{"compound": "tetragonal TlHgInTe₄", "space_group": "I-4", "method": "ML-r2SCAN+rVV10", "estimated band gap [eV]": 0.61}
{"compound": "monoclinic Pd₂TiO₆", "space_group": "P2", "method": "ML-r2SCAN, averaged at 300 K, over all directions", "average effective mass of holes [m_e]": 3.3}